# A fitted model's guesses (not calculations)

Task: estimate the ML-r2SCAN+rVV10 result for MnF in P4/nmm (remark: probably metallic, and in good metals electrons carry most of the heat).
Answer: κ$_{ph}$,min 0.9 W/(m·K)

Q: What does ML-r²SCAN give for tetragonal Zr-Rh-Ir-Ga compound ZrRhIrGa in I$\bar{4}$m2?
A: The C11 is 284 GPa.

Task: estimate the ML-r2SCAN+U and HSE06 result for triclinic MnMg$_2$SbO$_6$ in P1.
Answer: real part of the refractive index 2.0

Q: What does ML-r2SCAN with spin–orbit coupling give for monoclinic Na$_2$Sr$_3$CeO$_6$ (sodium strontium cerium oxide) in C2/m?
A: The spin splitting ΔE$_{VB}$ is 0.0 meV.

Task: estimate the ML-r2SCAN+rVV10 result for monoclinic La$_{10}$Pb$_3$Se$_7$ (lanthanum lead selenide) in C2/m.
Answer: cohesion energy 5.4 eV per atom

Task: estimate the ML-r²SCAN result for orthorhombic Ta-Au-Zr compound Ta$_4$AuZr in Cmmm.
Answer: C33 255 GPa

Task: estimate the ML-r2SCAN+rVV10 result for NiAl(110) bonded to Pd$_2$Si(11$\bar{2}$1).
Answer: interfacial distance 1.9 angstrom

Task: estimate the ML-HSE06+D3 result for orthorhombic Ge$_6$Te$_5$AsI$_5$ in Pnma.
Answer: predicted min. direct gap 1.6 eV

Task: estimate the ML-r2SCAN shifted to the HSE06 gap result for monoclinic SrTc$_2$O$_8$ (strontium technetium oxide) in C2/m.
Answer: direct absorption coefficient at 589 nm 0 per μm

Task: estimate the ML-HSE result for MgSc2O4 in Imma.
Answer: real part of the refractive index 1.9

Q: What does ML-r²SCAN give for Sc6SbAs2Se3 in C2/m?
A: The CIELAB lightness L* is 62.

Task: estimate the ML-r2SCAN+U result for orthorhombic barium iron tantalate (Ba$_2$FeTaO$_6$) in Immm.
Answer: separation of the two highest valence bands in the VBM spin channel 0.02 eV

Task: estimate the ML-r²SCAN result for orthorhombic Co$_2$HfPN in Cmcm.
Answer: imaginary part of the dielectric constant at a wavelength of 633 nm 20

Task: estimate the ML-r²SCAN result for Sc4Al2O in I4/mmm.
Answer: product of resistivity and electron mean free path along the most favourable axis 53 ×10⁻¹⁶ Ω m²

Task: estimate the ML-r2SCAN+U+rVV10 result for AgMgF6 in P-1.
Answer: ω$_{LO}$,max at Γ 647 cm-1

Q: What does ML-r²SCAN give for rhombohedral ZnNi$_2$IrO$_6$ (zinc nickel iridium oxide) in R3?
A: The mean-field estimate of the ordering temperature is 526 K.